According to ML-r²SCAN, Rb5Mg3SnP5 (Ibam, no. 72) has a bulk modulus B0 of 26.6 GPa. At the ML-r²SCAN level, RhCa4 (P3121) shows a bulk modulus B0 of 26.9 GPa. According to ML-r2SCAN+rVV10, ordered ZnTe0.2S0.8 (P3m1, no. 156) has a bulk modulus B0 of 73 GPa. According to ML-r2SCAN+rVV10, K2CaSnCl6 (P21/c) has a bulk modulus B0 of 25.3 GPa. According to ML-r²SCAN, Tm3SnGePt2 (F-43m, no. 216) has a bulk modulus B0 of 102 GPa. According to ML-r²SCAN, ordered CaCu2Ge0.5Si1.5 (P-4m2, no. 115) has a bulk modulus B0 of 96 GPa. According to ML-r2SCAN+U, Li4Y3O7 (P-1, no. 2) has a bulk modulus B0 of 94 GPa. According to ML-r²SCAN, KScSSe (R3m) has a bulk modulus B0 of 49.5 GPa.